Estimates for ideal, clean interfaces

1. tetragonal Ti2N (110)/trigonal MgI2 (0001) interface: ML-estimated r2SCAN+rVV10 (remark: this method failed a lab check: work of separation) separation work 0.49 J/m2
2. cubic ScRh3 (110)/cubic CuAu3 (111) interface: ML-estimated r2SCAN+rVV10 separation work 3.04 J/m2
3. cubic HfC (100)/orthorhombic Fe3Al2Si4 (021) interface: ML-estimated r2SCAN+rVV10 separation work 2.62 J/m2
4. cubic ErSb (100)/tetragonal BaTiO3 (100) interface: ML-estimated r2SCAN+rVV10 (remark: this method failed a lab check: work of separation) separation work 1.14 J/m2
5. tetragonal V3S (110)/orthorhombic MoGe2 (001) interface: ML-estimated r2SCAN+rVV10 separation work 3.2 J/m2
6. cubic ZnGa2O4 (110)/orthorhombic LaScO3 (001) interface: ML-estimated r2SCAN+rVV10 separation work 2.66 J/m2
7. hexagonal ZrTe (10-10)/hexagonal Hf (0001) interface: ML-estimated r2SCAN+rVV10 separation work 2.32 J/m2
8. cubic NaF (100)/rhombohedral BaTiF6 (11-20) interface: ML-estimated r2SCAN+rVV10 separation work 0.3 J/m2